Surrogate-model predictions

| formula | method | remark | work of separation [J/m²] |
|---|---|---|---|
| P4_32_12 ZnP2(001) with a Pnma SrCaSn(100) overlayer | surrogate r2SCAN+rVV10 | - | 1.22 |
| Fm-3m LaMg3(100) with an I4/mmm In(001) overlayer | surrogate r2SCAN+rVV10 | - | 1.87 |
| Pm-3m Pd3Sn(111) with a P-3m1 NiTe2(0001) overlayer | surrogate r2SCAN+rVV10 | - | 1.45 |
| Pm-3m SmRh(111) on Immm Ti3B4(001) | surrogate r2SCAN+rVV10 | - | 3.4 |
| P6/mmm YB2(11-20) on I41/amd TiO2(112) | surrogate r2SCAN+rVV10 | this method failed a lab check: work of separation | 2.09 |
| Pa-3 MgTe2(100) with a P4/nmm ZrS(001) overlayer | surrogate r2SCAN+rVV10 | this method failed a lab check: work of separation | 0.49 |
| LaOCl(001) (matlockite structure)–K(110) interface | surrogate r2SCAN+rVV10 | this method failed a lab check: a work of adhesion's change between two substrates | 0.35 |
| P-42_1c Pd4Se(001) with a P4/mbm Hf3Ge2(110) overlayer | surrogate r2SCAN+rVV10 | - | 5.08 |